CoZnAs2O7 (No. 14) (at T = 300 K) was studied in ML-r2SCAN+U, where its isotopically pure lattice thermal conductivity equals 3.13 W/(m·K).
Al3PO7 (No. 20) was studied in ML-r2SCAN, where its ε_elec from r2SCAN equals 3.10.
Within ML-r2SCAN, NbMnCaBaF12 (No. 2) is found to have an electron effective mass m* of 23.7 m_e.
Within ML-r2SCAN+rVV10, Fd-3m ZnGa2O4(100) on I4/mcm Ba3SiO5(001) (remark: this method failed a lab check) is found to have a work of separation of 2.14 J/m².
Within ML-HSE06 on a learned potential's paths, O diffusing interstitially in SnO2 (No. 136) (path: the easiest) is found to have a migration barrier of 0.89 eV.
Within ML-r2SCAN, a (111)-oriented LaCa2NaS4 surface (No. 10) is found to have a valence band maximum below the vacuum level of 5.08 eV.
Within ML-r2SCAN, a (0001)-oriented GaPt6Si surface (No. 187) is found to have a surface energy per unit area of 1.50 J/m².
Within ML-r2SCAN, the Cu host with F solute at T = 400 K is found to have a grain-boundary segregation free energy ΔG_seg of -1.01 eV.
Zr3MgLu6Ra3O19 (No. 10) was studied in ML-r2SCAN, where its bulk modulus K equals 143 GPa.
Within ML-r2SCAN+rVV10, V(110)/Bi2O3(−101) (bismite structure) (remark: this method failed a lab check) is found to have a work of separation of 3.73 J/m².
Ni5Zn3Ga2 (F222) was studied in ML-r2SCAN, where its bulk modulus K equals 166 GPa.
The (001) surface of Sr3Cu2Sc2O5S2 (I4/mmm) (from the bulk band edges) was studied in ML-HSE06, where its valence band maximum below the vacuum level equals 5.65 eV.
Within ML-r2SCAN+rVV10 with HSE06 band edges, Fm-3m BaTe(100) on F-43m InP(111)A, fit 2 is found to have a valence band discontinuity ΔEv (positive if higher in BaTe) of -0.40 eV.
SrBaLi2AsP (No. 1) was studied in ML-HSE06, on the structure from r2SCAN, where its high-frequency dielectric constant (HSE06) equals 7.17.
Within ML-r2SCAN, a neutral Hg vacancy (VHg) in Sn2Hg (No. 64) (Hg-rich conditions) is found to have a formation enthalpy of 0.37 eV.
K2Pd(OH)6 (R-3) was studied in ML-r2SCAN, where its electron effective mass m* equals 1.93 m_e.
InCd2AgSe4 (No. 121) was studied in ML-r2SCAN+rVV10, where its direction-averaged phonon thermal conductivity of the isotopically pure crystal at 300 K from the Boltzmann transport equation with r2SCAN equals 1.42 W/(m·K).
Fe3Ni3S8 (No. 74) was studied in ML-r2SCAN+U, where its formation enthalpy equals -0.47 eV/atom.
Within ML-r2SCAN+rVV10, Sr6TeSe5 (No. 12) is found to have a static εr of 10.5.
Tc and Cu on each other's sites in CuTc3N (No. 221) (charge: 0) was studied in ML-r2SCAN, where its formation energy of a pair of neighbouring anti-site defects equals 1.37 eV.
a (010)-oriented Rb2Ge2Se5 surface (No. 15) was studied in ML-r2SCAN+rVV10, where its surface energy per unit area equals 0.22 J/m².
non-crystalline Pb0.54Se0.46 was studied in ML-r2SCAN+rVV10 (remark: a learned potential made the glass), where its density equals 7.52 g cm⁻³.
GaZn2AgS4 (No. 31) was studied in ML-r2SCAN+rVV10, where its direction-averaged phonon thermal conductivity of the isotopically pure crystal at 300 K from the Boltzmann transport equation with r2SCAN equals 4.1 W/(m·K).
Mg-site Ho (HoMg) in MgTi2Br10P2 (No. 14) was studied in ML-r2SCAN with HSE06 band edges (remark: further charges may be stable; 4f levels left out), where its transition level ε(+/0) measured from the VBM equals 1.62 eV.
Within ML-HSE06 + spin-orbit coupling, In0.4375Ga0.5625As/Al0.25Ga0.75As0.5625Sb0.4375 on GaAs(001) (remark: this method failed a lab check) is found to have a conduction band discontinuity ΔEc (positive if higher in Al0.25Ga0.75As0.5625Sb0.4375) of 0.66 eV.
S-site H (HS) in WS2 (No. 160) was studied in ML-r2SCAN+rVV10 with HSE06 band edges (remark: further charges may be stable), where its transition level ε(+/0) measured from the VBM equals 0.63 eV.
non-crystalline Hf0.76Si0.16Bi0.08O1.96 was studied in ML-r2SCAN+rVV10 (remark: a learned potential made the glass), where its modulus of elasticity equals 124 GPa.
InZnMn2 (No. 123) was studied in ML-r2SCAN, where its predicted VBM–CBM gap equals 0.00 eV.
Within ML-r2SCAN, a-Co0.77B0.17Ta0.06 (remark: a learned potential made the glass) is found to have a density of 9.37 g cm⁻³.
A native Hg interstitial (Hg_i) in Sc2HgTe4 (No. 62) was studied in ML-HSE06 (remark: further charges may be stable), where its transition level ε(+/0) measured from the VBM equals 0.77 eV.
Within ML-r2SCAN+rVV10, amorphous Zn47Hf29Cu13Lu11 oxide (remark: a learned potential made the glass) is found to have a density of 7.57 g cm⁻³.
Within ML-r2SCAN+rVV10, ZrZnCl6 (No. 163) is found to have a predicted VBM–CBM gap of 3.69 eV.